Estimated by a model fitted to DFT

Within ML-r²SCAN+rVV10, Cu3TaTe4(100) grown on KTaO3(110) is found to have an interfacial work of separation of 0.7 J/m².